Values estimated by a neural network for known or invented materials.

ML-r2SCAN run on non-crystalline Si₀.₃₇Y₀.₃₂Al₀.₃₁O₁.₆₉ (remark: a learned potential made the glass) finished: formation energy per atom (ΔE_f) = -3.3 eV per atom
ML-r2SCAN+U+rVV10 run on CsYMnI6 (P312) finished: average electron effective mass = 3 m₀
ML-r2SCAN+D4 run on ZrCl₂ (P6₃/mmc), temperature: 300 finished: r2SCAN-BTE orientationally averaged lattice thermal conductivity at 300 K in the isotopically pure limit = 31 W/mK
ML-HSE06 run on MnHf₂NaF₁₁ (Cmcm) finished: predicted VBM–CBM gap = 6.2 eV
ML-r2SCAN run on amorphous Si37Pd32Ta31 oxide (remark: a learned potential made the glass) finished: formation energy per atom (ΔE_f) = -2.5 eV per atom
ML-r2SCAN run on CrSc₂Si₂(40-1) (C2/m) finished: electron work function = 3.6 eV
an ML model of a dielectric-dependent hybrid+SOC run on SrSnO₃/LaScO₃ interface on a (001) Ba₀.₅Pb₀.₅HfO₃ substrate (remark: this method failed a lab check) finished: conduction band step from the first layer to the second layer = 2.6 eV
ML-RPBE run on La₃AsS₂(011) (Immm) finished: RPBE adsorption energy of C = 3.6 eV
ML-r2SCAN run on ordered Mg₀.₈Hg₀.₂Te (I-4m2) finished: average electron effective mass = 0.18 m₀
ML-r2SCAN run on MgSrSi(100) (Pnma) finished: ionisation energy = 1.9 eV
ML-HSE06 on a learned potential's paths run on CaNbP₂O₈ (C2/m), Ca vacancy diffusion, ion charge: 2, path: the easiest finished: migration energy = 1.7 eV
ML-HSE06 run on Cu₃Nd₃As₄ (R-3m) (remark: 4f levels left out) finished: predicted VBM–CBM gap = 0.0 eV
ML-r2SCAN run on TiBaO₃(211) (Pm-3m), from the bulk band edges finished: ionisation energy = 6.1 eV
ML-HSE06 run on InMnF₃ (P2₁3) finished: high-frequency dielectric constant = 3.3
ML-r2SCAN with HSE06 band edges run on WMn₃N₄ (I-42m), W-on-N antisite (remark: further charges may be stable) finished: (1+/0) level relative to the valence band maximum = 1.5 eV
ML-r2SCAN run on Ti₂GeO₅(010) (Cmcm) finished: ionisation energy = 6.0 eV
ML-r2SCAN run on a-W₀.₆₃Si₀.₃₇ (remark: a learned potential made the glass) finished: gravimetric density = 14.1 g cm⁻³
ML-r2SCAN run on Pd₂ZrMg (Amm2) finished: ħω_p = 4.3 eV
ML-HSE06+SOC run on Al₀.₈₇₅Ga₀.₁₂₅Sb/InAs₀.₅Sb₀.₅ interface on a (001) InP substrate (remark: this method failed a lab check) finished: valence band step from the second layer to the first layer = -0.2 eV
ML-r2SCAN with HSE06 band edges run on TiZnO₃ (R3c), substitutional F impurity at the O site, under the most favorable growth conditions for the defect (remark: further charges may be stable) finished: defect formation energy at mid-gap = -0.7 eV
ML-HSE06 run on Rb2PbSeS (P21/m) finished: high-frequency dielectric constant = 4.5
ML-r2SCAN run on Sr₃Si₄P₆(10-1) (P2₁/m), from the bulk band edges finished: ionisation energy = 3.1 eV
ML-r2SCAN run on amorphous Al72Mg22Nb6 oxide (remark: a learned potential made the glass) finished: low-frequency dielectric constant = 10
ML-r2SCAN+rVV10 with HSE06 band edges run on Sr(111) on Sr-ended SrHfO3(010) (orthorhombic perovskite structure) finished: n-type SBH = 1.1 eV